- Zr5BSi4 (space group I4/m): ML-r²SCAN αV/3 at 300 K 7.1 ppm/°C
- glassy Se₆₅Y₃₅: ML-r²SCAN (remark: a learned potential made the glass; the modulus is about 15% above a fully relaxed glass's) Young's modulus E 47.1 GPa
- Ir₂Si(001) [Pnma] with a Li₂Se(110) [Fm3̄m] overlayer: ML-r2SCAN+rVV10 (remark: this method failed a lab check) work of separation W_sep 1.47 J/m^2
- In₀.₃₇₅Ga₀.₆₂₅As–Al₀.₁₂₅Ga₀.₈₇₅Sb heterointerface on a (001) Al₀.₄₃₇₅Ga₀.₅₆₂₅Sb substrate: ML-HSE06 + spin-orbit coupling (remark: this method failed a lab check) conduction-band offset (Al₀.₁₂₅Ga₀.₈₇₅Sb minus In₀.₃₇₅Ga₀.₆₂₅As) 0.91 eV
- Ga₈PdSc₂ (space group No. 123), (201) slab: ML-r²SCAN work function φ 4.26 eV
- Pd₂Ga/InGaP₂(110) metal-semiconductor junction: ML-r2SCAN with HSE06 band edges (remark: this method failed a lab check) Schottky barrier height for electrons 0.91 eV
- TiLi₂Cl₆ (space group No. 148): ML-HSE06 predicted band-gap energy 3.46 eV
- germanium(II) selenide (space group No. 225): ML-r2SCAN+D4 formation energy from the elements -0.12 eV per atom
- film of CdS(101̄0) [P6₃mc] on AlN(101̄0) [P6₃mc]: ML-r2SCAN+rVV10 with HSE06 band edges valence-band offset (CdS minus AlN) 0.89 eV
- Rh(001) on HfGeO4(112) (scheelite structure): ML-r2SCAN+rVV10 with HSE06 band edges Schottky barrier height for electrons 3.02 eV
- AlPtMn (space group No. 63), (110) slab: ML-r²SCAN work function φ 4.15 eV
- In₀.₃₇₅Ga₀.₆₂₅As–Zn₀.₀₆₂₅Mg₀.₉₃₇₅S₀.₈₁₂₅Se₀.₁₈₇₅ heterointerface on a (110) Ge substrate: ML-HSE06 + spin-orbit coupling (remark: this method failed a lab check) valence-band offset (In₀.₃₇₅Ga₀.₆₂₅As minus Zn₀.₀₆₂₅Mg₀.₉₃₇₅S₀.₈₁₂₅Se₀.₁₈₇₅) 2.42 eV
- Ti3O2Te (space group I4/mmm): ML-r²SCAN formation energy from the elements -1.92 eV per atom
- amorphous Pb56Mg31Si13 oxide: ML-r²SCAN (remark: a learned potential made the glass) static relative permittivity εr 15.7
- Pm-3n W(110) on F-43m NbRuSb(110): ML-r2SCAN+rVV10 (remark: this method failed a lab check) work of separation W_sep 4.36 J/m^2
- Al₂DyLaO₆ (space group No. 31): ML-r²SCAN formation energy from the elements -3.65 eV per atom